P impurity in Co at T = 600 K | ML-r²SCAN | free energy of segregation to grain boundaries: -0.87 eV
Re (space group P6_3/mmc, hexagonal), isolated Au impurity | ML-r²SCAN | heat of solution from its element: 1.18 eV
YS3 (space group P2_1/m, monoclinic) | ML-r2SCAN+rVV10 | energy of formation: -1.55 eV per atom
Sc4CoIr2Zn (space group R-3m) | ML-r²SCAN | energy of formation: -0.77 eV per atom
Ti4Mo7N12 (space group P6_3mc, hexagonal) | ML-r²SCAN | shear modulus: 187 GPa
Cu2ZnSiSeS3 (space group Cm, monoclinic) | ML-r2SCAN+rVV10 | shear modulus: 37.2 GPa
AlIn4Fe3O14 (space group Immm) | ML-r2SCAN+U | bulk modulus: 189 GPa
YBi3Te6 (space group P2_1/m, monoclinic), antisite Y on the Bi sublattice, at the chemical potential limit most favorable to the defect | ML-r2SCAN+rVV10 with HSE06 band edges (remark: further charges may be stable) | formation energy with Fermi level in mid gap: 0.10 eV
Sn(100) deposited on β-gallia-type Ga2O3(010) | ML-r2SCAN+rVV10 (remark: this method failed a lab check) | work of separation: 1.17 J/m²
Al3Ti deposited on a-Al2O3 | ML-r²SCAN (remark: a learned potential made the glass; this method failed a lab check) | effective work function: 3.70 eV
Ca2BiH2 (space group I4/mmm, tetragonal) | ML-r2SCAN+rVV10 | shear modulus: 26.3 GPa
K12ZrGeI4O8 (space group P-1) | ML-r²SCAN | estimated band gap: 3.30 eV
Rb3Y2SbF12 (space group Pna2_1, orthorhombic) | ML-r²SCAN (remark: without LO-TO splitting) | top optical phonon: 529 cm⁻¹
Ca2NdTaO6 (space group P2_1/c, monoclinic) | ML-r²SCAN | energy of formation: -3.41 eV per atom
RbF(100)/Ca2Al2O5(010) junction | ML-r2SCAN+rVV10 with HSE06 band edges | valence offset (film less substrate): -2.92 eV
Al2Ni3Ge (space group P63/mmc), (0001) surface | an ML model of the study of adsorption in HSE06+D4 (starting from r2SCAN's structures) | adsorption energy of F by HSE06+D4: -1.27 eV